A fitted model's guesses for known or invented materials (not first-principles results).

[an ML model of the study of adsorption in HSE06+D4 (starting from r2SCAN+rVV10's structures)] (110) Zn₂CrS₃ surface (Imm2): CO adsorption energy (HSE06+D4) = -0.77 eV
[ML-r2SCAN+rVV10] elemental rhodium (R3̄m), single sulfur impurity atom: heat of solution ΔH_sol from the pure element = 0.87 eV
[ML-HSE06] Pb₂FeO₂(SeO₃)₂Cl (P2₁), molybdenum replacing iron (MoFe) (remark: further charges may be stable): (+/0) level relative to the valence band maximum = 2.22 eV
[ML-r2SCAN] Ti2CN (P4/mmm), (001) surface: r²SCAN adsorption energy of H₂O = -0.51 eV